* amorphous Pb67Hf17W9La7 oxide: ML-r2SCAN+rVV10 (remark: a learned potential made the glass) formation energy E_f -2.1 eV/atom
* melt-quenched amorphous Si-B-O-N (cation ratio Si:B = 71:29, N/(N+O) = 0.4): ML-r2SCAN+rVV10 (remark: a learned potential made the glass) formation energy E_f -2.0 eV/atom